Predictions of a model fitted to DFT for possibly hypothetical materials (not first-principles results).

We ran ML-r2SCAN meta-GGA on amorphous Ni44Si56 (remark: a learned potential made the glass; the modulus is about 15% above a fully relaxed glass's) and found that its tensile modulus is 147 GPa.
When As vacancy diffusion in ScAs3S6 (R3, rhombohedral) (ion charge: 2, path: the easiest) is calculated with ML-r²SCAN on a learned potential's paths, the migration barrier is 0.80 eV.
When amorphous (Pb0.86Zn0.14)O is calculated with ML-r²SCAN+rVV10 (remark: a learned potential made the glass), the tensile modulus is 32.3 GPa.
We ran ML-r²SCAN+rVV10 on AlGaSn2S5 (Cmc21) and found that its hole effective mass mp* is 0.72 m_0.
We ran ML-r2SCAN meta-GGA on amorphous Hf77Ta15Co8 oxide (remark: a learned potential made the glass) and found that its static relative permittivity is 19.1.
When a Rh2Au5(10-10) slab (P6_3/mmc, hexagonal) is calculated with ML-r2SCAN meta-GGA, the surface formation energy is 1.17 J m⁻².
When a dilute Au solute in Bi (bismuth) (R-3m, rhombohedral) is calculated with ML-r²SCAN+rVV10, the solution energy relative to the elemental solute is 0.82 eV.
We ran ML-r2SCAN meta-GGA on the neutral Ni vacancy in Ni3Lu4EuAtO16 (P1, triclinic) (Ni-rich) and found that its E_f is 4.28 eV.
We ran ML-PBEsol+U on BaNi2V2O8 (R-3, rhombohedral) (remark: without LO-TO splitting) and found that its highest optical phonon frequency at Γ is 920 cm-1.
When Co on Cu's site in Cu3PSe2S2 (Pmn21) is calculated with an ML model of the study of a defect (r²SCAN, against HSE06's band edges) (remark: further charges may be stable), the ΔHf of the defect at EF = E_VBM + Eg/2 in its most favorable growth limit is 0.99 eV.
We ran ML-r2SCAN meta-GGA on a Li12K3RbSi4O16(100) slab (C2, monoclinic) and found that its E_vac − E_VBM is 4.01 eV.
When Pt(111) in contact with Mg2SiO4(100) is calculated with ML-r²SCAN+rVV10 with HSE06 band edges, the ΦBn is 4.32 eV.
We ran ML-HSE06 hybrid DFT on Al2Ni2In (P-3m1, trigonal) and found that its predicted VBM–CBM gap is 0.00 eV.
We ran ML-r2SCAN meta-GGA on AuPd14Br (I4/mmm, tetragonal) and found that its predicted VBM–CBM gap is 0.00 eV.
We ran ML-r2SCAN meta-GGA on Ti2Ga2SrO8 (P-3, trigonal) (at 300 K) and found that its isotopically pure lattice thermal conductivity is 3.6 W m-1 K-1.
When YOF(0001) on top of Cu2O(110), lattice match 2 is calculated with ML-r²SCAN+rVV10 (remark: this method failed a lab check), the ideal work of separation (W_sep) is 0.67 J m⁻².